Machine-learning estimates, not calculations

We ran ML-estimated HSE06 on the -6 state of Ca_Zr–V_Zr pair in ZrO2 in P21/c (monoclinic) and found that its migration barrier is 2.57 eV.

We ran ML-estimated r2SCAN on O on Si moving with a neighbouring V_Si [-2] in 3C-SiC and found that its activation energy for migration is 5.44 eV.